Surrogate-model predictions

surrogate HSE06 run on rutile SnO2 in P42/mnm, Te on O's site next to interstitial N finished: binding energy (positive if they attract) (Te_O(+1) + N_i(+2) → Te_O–N_i(+3)) = 0.4 eV